- monoclinic YSc₂AsS₃ in P2₁/m, (001) facet: ML-RPBE RPBE adsorption energy of OH 0.21 eV
- cubic SrZrTi₅CdO₁₄ in P2₁3: ML-r2SCAN rigidity modulus 60 GPa
- thallium/α-Ga₂O₃(0001) interface: ML-r²SCAN with HSE06 band edges (remark: this method failed a lab check) ΦBn 1.49 eV
- orthorhombic CsPd₂F₅ in Imma: ML-r²SCAN and HSE06 high-frequency dielectric constant 2.85
- trigonal Ho₂O₂S in P-3m1: ML-r2SCAN (remark: without LO-TO splitting) maximum zone-center phonon frequency (no LO-TO splitting) 474 1/cm
- melt-quenched amorphous SiH (atomic ratio Si:H = 95:5, mass density 2.150 g cm⁻³): ML-r²SCAN+rVV10 (remark: a learned potential made the glass) elastic modulus (E) 104 GPa
- cubic Ta₃Ge in Pm-3n, (221) facet: ML-r²SCAN+rVV10 vacuum work function 4.03 eV
- Cu5Ga3Al2Se9Sb in C2, (031) surface: ML-r2SCAN surface energy per unit area 0.39 J m⁻²